Estimates, from a fitted model

ML-estimated energy gap [eV]
Sn0.81Ge0.19O2 is 3.82
PH3 is 6.22
CsHo0.8Y0.2S2 is 3.63
BaNd2SiS6 is 2.88
Sn0.32Ba0.68S is 2.35
Ga2As3H3O9 is 4.77
TmTlSe1.25S0.75 is 1.62
AsCsHgO3 is 3.10
Eu2Ge0.9Ti0.1S4 is 1.88
InLa3O22Sr6V4 is 3.32
Ba4Al4V3BrO17 is 3.23
AgBTe2 is 2.11
Na6In4Ni5S14 is 1.45
Ni0.03Zn2.97N2 is 1.32
Sr2TmNbO6 is 3.90
K0.18Na0.12Y2O2.92 is 5.95
V2AgPS10 is 1.40
BaS6 is 2.62
RbTlPS3 is 2.70
CuInS1.41Se0.59 is 1.32
LiCs2TlCl6 is 3.45
SrAs2H6O9 is 5.33
Nd2HgS4 [I-43d, No. 220] is 2.10
KZn4In5Te12 is 1.50